Source of all values: a machine-learned model estimating the named method's output, not calculations or measurements. Some random noise has been added.

Here the incremental binding energy (separate cluster and interstitial minus the combined complex, all neutral) for a vacant site bordered by three Se in substitutional positions in diamond-cubic Ge (Fd-3m) with an extra Pd atom between lattice sites attached is given by ML-predicted HSE06 as 1.77 eV.
For a substitutional Ge atom at the interface of Si(111) with an overlayer of Au3Zn (relaxed from COD 1510522) (remark: an idealized interface), the interfacial segregation energy (energy at the preferred interface site, taking the semiconductor interior as zero) at the ML-predicted r2SCAN level of theory is about -0.1 eV.
Our ML-predicted HSE06 estimate of the binding energy (positive if they attract) (between neutral defects) for a vacancy of N next to Ca on B's site in h-BN (P63/mmc) is 6.1 eV.
In this work, the solute segregation energy (energy with the dopant at its preferred interface site less that with it in the semiconductor) for the Cr interstitial placed at the Hf-on-Ge(001) interface (remark: an idealized interface) at the ML-predicted r2SCAN level is -2.84 eV.
The relaxed interfacial work of separation for Cu(111) on RhSi(001) (FeSi type) with 3/4 ML of S trapped beneath the film (remark: not checked against measurements), according to ML-predicted r2SCAN, is 1.0 J/m^2.
For the Oᵢ–Tiᵢ complex in silicon-I, the complex binding energy (energy released on pairing) for neutral defects expected from ML-predicted HSE06 is about 0.6 eV.
For reference, the ML-predicted HSE06 E_b for neutral defects (positive = bound) for a Cu_In-W_i pair in zinc-blende indium phosphide is 2.41 eV.
The table lists the ML-predicted HSE06 interstitial trapping energy for an extra Sc atom between lattice sites held at the dopant-decorated vacancy S2V in Si (remark: all defects neutral) as 2.6 eV.
